Estimates for ideal, clean interfaces

{"formula": "P63/mmc C(0001) on Cmcm FeAl6(001)", "xc": "surrogate r²SCAN+rVV10", "work of interfacial separation [J/m2]": 0.4}
{"formula": "I4/mcm Ta2Si(112) on R-3 NiTiO3(0001)", "xc": "surrogate r²SCAN+rVV10", "remark": "this method failed a lab check: work of separation", "work of interfacial separation [J/m2]": 2.7}
{"formula": "Cmcm ZrGe2(021) on P63/m Nb3S4(10-10)", "xc": "surrogate r²SCAN+rVV10", "work of interfacial separation [J/m2]": 1.7}
{"formula": "film of HfIr3(110) (Pm-3m) on SrSnO3(001) (Pnma)", "xc": "surrogate r²SCAN+rVV10", "remark": "this method failed a lab check: work of separation", "work of interfacial separation [J/m2]": 2.8}
{"formula": "film of Co2AlSi2(11-20) (P-3m1) on LaSn3(100) (Pm-3m)", "xc": "surrogate r²SCAN+rVV10", "work of interfacial separation [J/m2]": 2}
{"formula": "film of TiSb2(101) (I4/mcm) on Na3OCl(100) (Pm-3m)", "xc": "surrogate r²SCAN+rVV10", "remark": "this method failed a lab check: work of separation", "work of interfacial separation [J/m2]": 1.4}
{"formula": "Fd-3m ScNi2(111) on P4/nmm LaOCl(001)", "xc": "surrogate r²SCAN+rVV10", "remark": "this method failed a lab check: work of separation", "work of interfacial separation [J/m2]": 0.6}
{"formula": "film of TaN(100) (Fm-3m) on CdTe(100) (F-43m)", "xc": "surrogate r²SCAN+rVV10", "remark": "this method failed a lab check: work of separation", "work of interfacial separation [J/m2]": 0.7}
{"formula": "Fm-3m Ag(110) on Immm V3B4(001)", "xc": "surrogate r²SCAN+rVV10", "work of interfacial separation [J/m2]": 3}
{"formula": "film of YbIn(110) (Pm-3m) on Bi4Se3(0001) (R-3m)", "xc": "surrogate r²SCAN+rVV10", "work of interfacial separation [J/m2]": 1.1}
{"formula": "CuPd(110)/K-terminated KMgF3(001) interface", "xc": "surrogate r²SCAN+rVV10", "remark": "this method failed a lab check: a work of adhesion's change between two substrates", "work of separation (WoS) [J/m2]": 0.4}
{"formula": "film of Mo(110) (Im-3m) on LaRh2(111) (Fd-3m)", "xc": "surrogate r²SCAN+rVV10", "work of interfacial separation [J/m2]": 3.2}
{"formula": "film of LaGa2(10-12) (P6/mmm) on KNdS2(10-14) (R-3m)", "xc": "surrogate r²SCAN+rVV10", "remark": "this method failed a lab check: work of separation", "work of interfacial separation [J/m2]": 1.1}
{"formula": "film of ZrGe(010) (Pnma) on Rh(111) (Fm-3m)", "xc": "surrogate r²SCAN+rVV10", "work of interfacial separation [J/m2]": 4.2}
{"formula": "film of Ag(111) (Fm-3m) on Cs2S3(010) (Cmc2_1)", "xc": "surrogate r²SCAN+rVV10", "remark": "this method failed a lab check: work of separation", "work of interfacial separation [J/m2]": 0.4}
{"formula": "film of ScRh3(111) (Pm-3m) on ScAl3(111) (Pm-3m)", "xc": "surrogate r²SCAN+rVV10", "work of interfacial separation [J/m2]": 4.6}